Estimates for ideal, clean interfaces

CoPt(001)/Cs$_2$PbCl$_6$(111) interface by ML-estimated r2SCAN+rVV10 (remark: this method failed a lab check: work of separation) -> separation work 1.95 J m⁻²
Cmc21 Sr2Nb2O7(010) on R3c BiFeO3(11-20) by ML-estimated r2SCAN+rVV10 -> separation work 1.23 J m⁻²
Pnma Pd3B(001) on Fm-3m LuS(100) by ML-estimated r2SCAN+rVV10 -> separation work 2.43 J m⁻²
P42/mnm TiO2(100) on P-43m Cu3VS4(110) by ML-estimated r2SCAN+rVV10 -> separation work 0.68 J m⁻²
La(001) on BiOCl(001) (matlockite structure) by ML-estimated r2SCAN+rVV10 (remark: this method failed a lab check: a work of adhesion's change between two substrates) -> ideal work of separation (W$_{sep}$) 1 J m⁻²
RuAl(110) bonded to ZnGa$_2$O$_4$(001) by ML-estimated r2SCAN+rVV10 (remark: this method failed a lab check: a work of adhesion's change between two substrates) -> ideal work of separation (W$_{sep}$) 1.4 J m⁻²
Fm-3m LiCl(100) on P63mc MgTe(10-10) by ML-estimated r2SCAN+rVV10 -> separation work 0.32 J m⁻²
I4/mcm Fe2B(211) on R-3m PdCoO2(0001) by ML-estimated r2SCAN+rVV10 -> separation work 4.89 J m⁻²